Surrogate-model predictions

Calculations on I4/mmm NbGa3(001) on Fm-3m NaCl(110) with surrogate r2SCAN+rVV10 (remark: this method failed a lab check: work of separation) yield a work of separation W_sep of 0.61 J m⁻².